Surrogate-model predictions

Cmcm BaCu4S3(011) on I4/mmm Tb2O2Te(103) was studied in surrogate r²SCAN+rVV10, where its interface separation energy equals 1.02 J m⁻².

Within surrogate r²SCAN+rVV10, a HfSi (210)/Bi2Ru2O7 (100) stack is found to have an interface separation energy of 2.83 J m⁻².

a Pt3Ge (112)/TbMg (100) stack was studied in surrogate r²SCAN+rVV10, where its interface separation energy equals 4.11 J m⁻².

Within surrogate r²SCAN+rVV10, Cmcm SnSe(010) on F-43m AlSb(100) is found to have an interface separation energy of 0.7 J m⁻².